Q: What does ML-HSE06 give for a-Si0.7Ta0.3O1.41N0.49 (remark: a learned potential made the glass)?
A: The predicted E_g (with band tails) is 3.42 eV.

Task: estimate the ML-r2SCAN+rVV10 result for Fd-3m Ge(110) on I-42d CuGaS2(110) (remark: this method failed a lab check).
Answer: work of interfacial separation 1.48 J/m2

Q: What does ML-r2SCAN give for Cr3Sb on HfO2 (remark: a learned potential made the glass; this method failed a lab check)?
A: The effective work function is 4.13 eV.

Q: What does ML-r2SCAN give for the Gd3Si5/AlGaAs2(001) contact?
A: The interface energy E_int is -0.11 J/m2.

Task: estimate the ML-r2SCAN+rVV10 with HSE06 band edges result for P-62m Yb3Si5(10-10) on Aea2 Si2CN4(100) (remark: this method failed a lab check).
Answer: n-type Schottky barrier height 2.88 eV

Q: What does ML-DD-RSH-CAM give for Mo_Sr in K4SrPdS2O11 in P1, triclinic (remark: further charges may be stable)?
A: The charge-state transition level (+/0) referenced to the VBM is 4.24 eV.

Task: estimate the ML model of a dielectric-dependent hybrid + spin-orbit coupling result for a Ba0.5Sr0.5TiO3/PbZrO3 heterostructure, (001) orientation, at the in-plane lattice constant of Ba0.5Pb0.5HfO3 (remark: this method failed a lab check).
Answer: barrier height for holes going from Ba0.5Sr0.5TiO3 to PbZrO3 -0.32 eV

Task: estimate the ML-r2SCAN result for Dy3Y3Ni4Sn3Ge3 in R-3m, rhombohedral.
Answer: modulus of elasticity in shear 53 GPa

Q: What does ML-r2SCAN+U give for BaIn2CoNi2O8 in Pmmn?
A: The heat of formation is -1.68 eV atom⁻¹.

Q: What does ML-r2SCAN give for the (001) Hf4Ti3ZnGa2Ge4 surface in Cm, monoclinic?
A: The vacuum work function is 3.98 eV.

Q: What does ML-r2SCAN+rVV10 give for a-SnO2-ZnO-SiO2-Ga2O3 (molar ratio 52.2:21.7:17.4:8.7) (remark: a learned potential made the glass)?
A: The elastic modulus (E) is 110 GPa.

Q: What does ML-r2SCAN give for Cu3Sn(HfO4)4 in Pm?
A: The effective mass of a hole (m*_h) is 2.70 m0.

Q: What does an ML model of the study of adsorption in HSE06 (starting from r2SCAN's structures) give for the (40-1) surface of Cu3Fe5CoO9 in P-1?
A: The OH adsorption energy (HSE06) is 0.15 eV.

Q: What does ML-r2SCAN+U+rVV10 give for TlCrBr4Cl2 in C2, monoclinic?
A: The effective mass of a hole (m*_h) is 2.64 m0.

Q: What does an ML model of a dielectric-dependent hybrid + spin-orbit coupling give for a PbTiO3/Y0.5Bi0.5Al0.25Sc0.75O3 heterostructure, (001) orientation, at the in-plane lattice constant of SrTiO3 (remark: this method failed a lab check)?
A: The barrier height for electrons going from PbTiO3 to Y0.5Bi0.5Al0.25Sc0.75O3 is 1.61 eV.

Task: estimate the ML-r2SCAN0 result for Ga2Ti2O7 in C2/c, monoclinic.
Answer: predicted band gap E_g 6.53 eV